Predictions of a model fitted to DFT for real and hypothetical materials (not simulated directly):

* Hf₃Gd₂Ag₂O₁₀ in Cmcm: ML-r2SCAN estimated least direct gap slope with log volume -0.06 eV
* Ti₂Pr₃O₇Cl₃ in P2₁: ML-r2SCAN electronic polarisability 31.0 Å³ per formula unit